{"formula": "I4/mmm Sr2ZnN2(001) on P63/m Sr3GaN3(0001)", "xc": "ML-r2SCAN+rVV10", "remark": "this method failed a lab check", "work of separation [J/m²]": 1.1}